Rough figures, taken from calculations and perturbed at random

compound, symmetry, system, theory, remark, result
elemental silicon (Si), -, substitutional C next to the Cu interstitial (C_Si–Cu_i), approximate HSE06, -, "binding energy Eb (C_Si^0 + Cu_i^+1 -> (C_Si–Cu_i)^+1, energy released on pairing) -0.4 eV"
monoclinic hafnium dioxide, -, Ba on the Hf site next to Ba on the Hf site (BaHf–BaHf), approximate HSE06, a lower state of Ba_Hf–Ba_Hf(+1) may be missing, (+1/0) level relative to the valence band maximum 0.77 eV
monoclinic zirconium oxide, P21/c, Mg on the Zr site next to Nb on the Zr site (MgZr–NbZr), approximate HSE06, -, "binding energy Eb (Mg_Zr^-2 + Nb_Zr^-1 -> (Mg_Zr–Nb_Zr)^-3, energy released on pairing) -0.44 eV"
zinc(II) oxide (ZnO), -, Al on the Zn site next to Cl on the O site (AlZn–ClO), approximate HSE06, -, "binding energy Eb (Al_Zn^+1 + Cl_O^+1 -> (Al_Zn–Cl_O)^+2, energy released on pairing) -0.94 eV"